ML-r²SCAN+rVV10 gives K1 Rb1 Se3 in Cmc2₁ a shear modulus of 9.8 GPa.
ML-r²SCAN with HSE06 band edges gives F on O's site in CdZnO2 in Pna21 (in the growth that favours it most) (remark: further charges may be stable) a formation energy with Fermi level in mid gap of -0.89 eV.
ML-r2SCAN meta-GGA predicts that the (1 1 0) surface plane of Cd1 Cu1 In2 Rh2 in P4/nmm has a work function of 4.42 eV.
ML-r²SCAN+rVV10 gives ML Bi₂Te₃ in contact with Ru(0001) a unrelaxed work of separation of 1.90 J/m².
ML-r²SCAN+rVV10 predicts that a-SnO₂–In₂O₃–Al₂O₃–SiO₂ (40 mol% SnO₂, 19.3 mol% In₂O₃, 18.6 mol% Al₂O₃, 22.1 mol% SiO₂) (remark: a learned potential made the glass) has a density of 5.21 g/cm³.
ML-r2SCAN meta-GGA gives a neutral Fe vacancy in LuFe4Ge2 in P42/mnm (Fe-rich) a formation energy of 1.07 eV.
ML-r2SCAN meta-GGA gives Mg5Ag in Cm a formation energy of -0.04 eV/atom.
ML-r²SCAN+U predicts that Cr2 O6 Ra1 in Cmcm has a bulk modulus of 48.4 GPa.
ML-r²SCAN+rVV10 with HSE06 band edges gives ML Sb₂Te₃ in contact with TaN(110) (remark: this method failed a lab check) an electron barrier of -0.16 eV.
ML-r²SCAN+rVV10 gives a Ta₂O₅(110)/BiI₃(011̄2) stack (remark: this method failed a lab check) a work of separation of 0.51 J/m².
ML-r2SCAN meta-GGA predicts that Hf2 O10 Sc1 Y3 in Pm3̄m has a mean electron effective mass of 0.60 m_e.
ML-DD-RSH-CAM gives a Sb_Se center in epsilon-GaSe (remark: further charges may be stable) a transition level above valence band (0/-1) of 0.41 eV.